Machine-learning estimates:

formula	space group	case	functional	result
Cs3Ti5O11	#60	at 300 kelvin	ML-r2SCAN	phonon thermal conductivity of the isotopically pure crystal 1.67 W/m·K
In3AlSe4	P3m1	at 300 K	ML-r²SCAN+rVV10	phonon thermal conductivity of the isotopically pure crystal 8.2 W/m·K
Bi2CoTiO6	#14	at 300 kelvin	ML-r²SCAN+U	phonon thermal conductivity of the isotopically pure crystal 1.80 W/m·K
LiZrNiIn	#216	temperature: 300	ML-r2SCAN	κL (avg., isotopically pure, 300 K, r2SCAN-BTE) 13.2 W/m·K
Mg2PbGeP4	#82	at 300 kelvin	ML-r2SCAN	phonon thermal conductivity of the isotopically pure crystal 13.0 W/m·K
Ti2W8Se13S16	#147	temperature: 300	ML-r2SCAN	κL (avg., isotopically pure, 300 K, r2SCAN-BTE) 13.6 W/m·K
Ga3Mo2S7	#174	temperature: 300	ML-r²SCAN+rVV10	κL (avg., isotopically pure, 300 K, r2SCAN-BTE) 39 W/m·K
HfV(BO3)2	#148	at 300 kelvin	ML-r²SCAN+U	phonon thermal conductivity of the isotopically pure crystal 13.1 W/m·K
Ba2MoO4	#61	at 300 kelvin	ML-r²SCAN+U	phonon thermal conductivity of the isotopically pure crystal 2.63 W/m·K
BGaO3	#185	temperature: 300	ML-r2SCAN	κL (avg., isotopically pure, 300 K, r2SCAN-BTE) 14.0 W/m·K
CdInSbTe	R3m	-	ML-r2SCAN	κL (avg., isotopically pure, 300 K, r2SCAN-BTE) 6.0 W/m·K
RaSi2P2	#105	at 300 kelvin	ML-r2SCAN	phonon thermal conductivity of the isotopically pure crystal 3.5 W/m·K
Y2MgPtO6	#14	-	ML-r2SCAN	κL (avg., isotopically pure, 300 K, r2SCAN-BTE) 6.4 W/m·K
In3FeO6	#36	at 300 kelvin	ML-r²SCAN+U	phonon thermal conductivity of the isotopically pure crystal 4.8 W/m·K
CrPO4	#62	at 300 kelvin	ML-r²SCAN+U	phonon thermal conductivity of the isotopically pure crystal 18.5 W/m·K
K2Pb2S3	#199	at 300 kelvin	ML-r²SCAN+rVV10	phonon thermal conductivity of the isotopically pure crystal 0.64 W/m·K